PdTe2(0001)/In3O4(100) [Pbam] contact, coincidence cell 2 by ML-r2SCAN+rVV10 with HSE06 band edges (remark: this method failed a lab check) => Schottky barrier height for electrons 0.2 eV
Pd2Si(0001)/perovskite CaSnO3(010) contact by ML-r2SCAN+rVV10 with HSE06 band edges (remark: this method failed a lab check) => Schottky barrier height for electrons 1.2 eV